# Neural-network predictions for known or invented materials (not calculations)

Y2Pt4Ga5 [#69] by ML-r2SCAN → unscreened plasma frequency 3.67 eV
ScFeRh2 [#123] by ML-r2SCAN → unscreened plasma frequency 3.59 eV
dinickel boride [#12] by ML-r2SCAN → unscreened plasma frequency 4.57 eV
FeRh2Co [#123] by ML-r2SCAN → unscreened plasma frequency 5.56 eV
Ti5CrIn2 [#140] by ML-r2SCAN → unscreened plasma frequency 1.87 eV
Sr6Ti9In2N13 [Immm] by ML-r2SCAN → unscreened plasma frequency 2.02 eV
MgHf4Se8 [#225] by ML-r²SCAN+rVV10 → unscreened plasma frequency 3.08 eV
Sc2RuCu [#225] by ML-r2SCAN → unscreened plasma frequency 5.30 eV
La4Sc3V8Zn3C6 [#2] by ML-r2SCAN → unscreened plasma frequency 1.50 eV
YZn4Sb12 [#204] by ML-r2SCAN → unscreened plasma frequency 3.00 eV
Ca6Mn2Al12In23 [#1] by ML-r2SCAN → unscreened plasma frequency 3.02 eV
CuRh5Ga6 [#12] by ML-r2SCAN → unscreened plasma frequency 4.55 eV
In7Co16Ni16 [#38] by ML-r2SCAN → unscreened plasma frequency 3.95 eV
La2AuC [P63/mmc] by ML-r2SCAN → unscreened plasma frequency 2.86 eV
BaBeSi [#194] by ML-r2SCAN → plasma energy ħω_p (r2SCAN) 1.99 eV
LiBi8Pt3Rh2 [#174] by ML-r2SCAN → unscreened plasma frequency 3.50 eV
Sm4Re3Al5 [#38] by ML-r2SCAN → unscreened plasma frequency 2.12 eV
neodymium antimonide [#123] by ML-r²SCAN+rVV10 → unscreened plasma frequency 4.09 eV
Sr2CuPt3As4 [#115] by ML-r2SCAN → unscreened plasma frequency 3.97 eV
HfNi2ZnSb2 [#122] by ML-r2SCAN → unscreened plasma frequency 1.18 eV
BaRuCuSn2 [#119] by ML-r2SCAN → unscreened plasma frequency 3.62 eV
Sc3CrIn3Ge2 [#189] by ML-r2SCAN → unscreened plasma frequency 2.17 eV
Ba4MnAu [#15] by ML-r2SCAN → unscreened plasma frequency 1.42 eV
SrPd2Ag4 [#139] by ML-r2SCAN → unscreened plasma frequency 4.73 eV
HfV2Pd9 [#139] by ML-r2SCAN → unscreened plasma frequency 3.00 eV
LaHf2CoCuAs2P2 [#160] by ML-r2SCAN → unscreened plasma frequency 2.19 eV
PrZrIr [#62] by ML-r2SCAN → unscreened plasma frequency 2.89 eV
LaFe2Al5 [#71] by ML-r2SCAN → unscreened plasma frequency 2.81 eV
SeSb [#225] by ML-r²SCAN+rVV10, from the Fermi surface → average plasma frequency ω_p 9.55 eV
Mg6AuSn2 [#71] by ML-r2SCAN → unscreened plasma frequency 4.03 eV
BaNiSn6 [#166] by ML-r2SCAN → unscreened plasma frequency 4.02 eV
Zn2OGaN [#8] by ML-r2SCAN → unscreened plasma frequency 3.48 eV